crystal  method  remark  work per unit area to separate the interface without relaxation [J/m²]
V3Y on amorphous Al2O3  ML-r²SCAN  a learned potential made the glass  3.27